Estimates, from a fitted model

For each compound: ML-estimated direct band gap [eV]; ML-estimated bulk modulus K [GPa]; ML-estimated band gap [electron volts]; ML-estimated thermal conductivity [W/(m K)]
SnIn6Te10, 1.15, 25, 0.95, 0.65
Mg2SnGeP4 [I-4], 2.33, 67, 1.97, 9.5
CsGaAg2Br6, 2.99, 15, 3.01, 0.273
Cd2Os2S7, 0.67, 73, 0.67, 3.55
Al0.88In0.12P, 2.62, 80, 2.45, 17.0
ZnIn1.7Ga0.3Se4, 1.95, 40, 1.94, 2.45
Sn0.94Ga0.06O, 2.32, 39, 1.53, 3.27
tetragonal BaYbInS4 [P4/nbm, #125], 1.81, 48, 2.49, 1.30
InGa(BO3)2, 6.14, 170, 5.18, 9.7